ML-r2SCAN+rVV10 with HSE06 band edges gives the ZrC(100)–ML Bi₂Te₃ interface (remark: this method failed a lab check) a φ_Bn of -0.8 eV.
ML-r2SCAN+rVV10 with HSE06 band edges gives the Ir(110)–ML PdSe₂ interface (remark: this method failed a lab check) a φ_Bn of 1.0 eV.
ML-r2SCAN+rVV10 with HSE06 band edges predicts that the ZrTe₂–ML Bi₂Te₃ interface (remark: this method failed a lab check) has a φ_Bn of -0.1 eV.
ML-r2SCAN+rVV10 with HSE06 band edges predicts that monolayer PtSe2 on 1T-TaSe2 (remark: this method failed a lab check) has a φ_Bn of 0.9 eV.
ML-r2SCAN+rVV10 with HSE06 band edges gives the RuS₂–ML MoSSe (S side down) interface (remark: this method failed a lab check) a φ_Bn of 0.7 eV.
ML-r2SCAN+rVV10 with HSE06 band edges predicts that monolayer TiS3 on AuIn2(111) (remark: this method failed a lab check) has a φ_Bn of 0.2 eV.
ML-r2SCAN+rVV10 with HSE06 band edges predicts that the AuIn₂(111)–ML PdS₂ interface (remark: this method failed a lab check) has a φ_Bn of 0.5 eV.
ML-r2SCAN+rVV10 with HSE06 band edges gives monolayer ZrS2 on HfSiS (remark: this method failed a lab check) a φ_Bn of 0.3 eV.
ML-r2SCAN+rVV10 with HSE06 band edges gives monolayer GaTe on WSi2(110) (remark: this method failed a lab check) a φ_Bn of 0.5 eV.
ML-r2SCAN+rVV10 with HSE06 band edges gives monolayer PdSe2 on Co(10-10) (remark: this method failed a lab check) a φ_Bn of 1.1 eV.
ML-r2SCAN+rVV10 with HSE06 band edges gives monolayer GeS on ZrC(100) (remark: this method failed a lab check) a φ_Bn of 1.2 eV.
ML-r2SCAN+rVV10 with HSE06 band edges gives monolayer TiS3 on Zr(0001) (remark: this method failed a lab check) a φ_Bn of 0.0 eV.
ML-r2SCAN+rVV10 with HSE06 band edges gives the TiN(100)–ML h-BN interface (remark: this method failed a lab check) a φ_Bn of 1.3 eV.
ML-r2SCAN+rVV10 with HSE06 band edges gives the VTe₂–ML PbI₂ interface (remark: this method failed a lab check) a φ_Bn of 0.6 eV.
ML-r2SCAN+rVV10 with HSE06 band edges predicts that monolayer PbI2 on ZrSiSe (remark: this method failed a lab check) has a φ_Bn of 0.7 eV.
ML-r2SCAN+rVV10 with HSE06 band edges gives the Ru(101̄0)–ML PbI₂ interface (remark: this method failed a lab check) a φ_Bn of 0.2 eV.